Machine-learning estimates, not calculations

crystal & functional & remark & work of separation [J/m^2] \\
\hline
face-centered cubic Pd (110)/β-BaCu$_4$S$_3$ (010) & ML-predicted r2SCAN+rVV10 & this method failed a lab check: work of separation & 1.91 \\